# Surrogate-model predictions for known or invented materials

compound, symmetry, functional, product of bulk resistivity and mean free path (ρ_0λ) along the optimal axis [×10⁻¹⁶ Ω m²]
V6ZnAl5, "Immm, no. 71", ML-r²SCAN, 20.1
CsBaLu2Hg2As, "P3, no. 143", ML-r²SCAN+rVV10, 33.0
MgIrSn5, "P4/mmm, no. 123", ML-r²SCAN, 15.9
CuAuIn2, Amm2, ML-r²SCAN, 8.8
ScFeAl, Imma, ML-r²SCAN, 11.7
Sc4Te2Se3, C2/m, ML-r²SCAN, 20.6
Zr2IrAu2Zn, Amm2, ML-r²SCAN, 12.3
Co4AgGa5, "P4/mmm, no. 123", ML-r²SCAN, 11.8
Zr6CoGa, "P4/mmm, no. 123", ML-r²SCAN, 14.9
Ba3La6In10Ge5, "P-62m, no. 189", ML-r²SCAN, 43.2
Hf4ZnP, Cmm2, ML-r²SCAN, 10.2
Fe2Co2Ni2InAl, "P-4m2, no. 115", ML-r²SCAN, 9.8
Sr5Mg4Si4, "I4/m, no. 87", ML-r²SCAN, 49.3
Co8Ni3, "C2/m, no. 12", ML-r²SCAN, 6.74
GdZrCr6B4, "Pmmm, no. 47", ML-r²SCAN, 12.7
As2SbSe4, "C2/m, no. 12", ML-r²SCAN+rVV10, 24.9
MgY4, I4/m, ML-r²SCAN, 23.9
La2Mn4Cu3C3, "C2/c, no. 15", ML-r²SCAN, 31.2
Mn4GeO8, "R-3m, no. 166", ML-r²SCAN, 41.1
Sr2PdPt4Ga3, P-4m2, ML-r²SCAN, 16.9
LaTlCu3, "Pnma, no. 62", ML-r²SCAN, 17.6
Na4Hf4SnPbN5, "R3m, no. 160", ML-r²SCAN, 17.1
V2Mn3C3, "C2/m, no. 12", ML-r²SCAN, 17.3
Ti6Cu2Zr, Immm, ML-r²SCAN, 18.9
CrNi4Cu, "P4/mmm, no. 123", ML-r²SCAN, 7.8
CuCo2Te3, "P21/m, no. 11", ML-r²SCAN+rVV10, 17.6
Li2MnGa2, "P4/mbm, no. 127", ML-r²SCAN, 16.1
Cu3Fe2Ga7, "P-3, no. 147", ML-r²SCAN, 20.8
La13Sc3, "Amm2, no. 38", ML-r²SCAN, 21.5
MgCu2Pd2O3F, "Pnnm, no. 58", ML-r²SCAN+U+rVV10, 22.3
Ca8MgSn2, C2/m, ML-r²SCAN, 38.7
BaLaScZnC, C2, ML-r²SCAN, 29.0